## gold(001)–orthorhombic perovskite-type lanthanum indate (010) interface
ML-r²SCAN+rVV10 results
remark: this method failed a lab check
work of interfacial separation per unit area: 1.57 J m-2

## Ba0.5Pb0.5TiO3–LaAl0.5Y0.5O3 heterointerface, strained to LaScO3 (001)
an ML model of a dielectric-dependent hybrid + SOC results
remark: this method failed a lab check
CBO (LaAl0.5Y0.5O3 relative to Ba0.5Pb0.5TiO3): 3.25 eV

## CoPb on amorphous HfO2 with 4.5 O/nm² between them
ML-DFT-r2SCAN results
remark: a learned potential made the glass
unrelaxed work of separation: 1.66 J m-2

## NiCuO2 (P63/mmc)
ML-DFT-HSE06 results
predicted band gap: 0.00 eV

## Al2Ca4Sb2Se3 (P63/mmc)
ML-DFT-HSE06 results
predicted band gap: 1.21 eV

## TaCl2 in bilayer form
ML-r²SCAN+rVV10 results
remark: this method failed a lab check
separation work: 0.241 J m-2

## SrMg19AlAu6 (Pm-3m)
ML-DFT-r2SCAN results
bulk modulus: 56 GPa

## GaAs/GaAs0.5P0.5 on GaAs(110)
ML-HSE06 + SOC results
remark: this method failed a lab check
VBO (GaAs relative to GaAs0.5P0.5): 0.16 eV